Machine-learning estimates, not calculations

ML-HSE06 predicts that the I_O-Cr_i pair in monoclinic HfO2 (space group P21/c) (remark: shallow levels aren't counted) has a -2/-3 ionization level above the VBM of 5.64 eV.